Estimates for ideal, clean interfaces

We ran ML-predicted r2SCAN+rVV10 on Pm-3m ErMg(100) on P63/mmc Pt2Si3(10-10) and found that its ideal work of separation (W_sep) is 3.25 J m-2. We ran ML-predicted r2SCAN+rVV10 on P4/mmm MnPd(110) on Fm-3m Pd(100) and found that its ideal work of separation (W_sep) is 3.87 J m-2.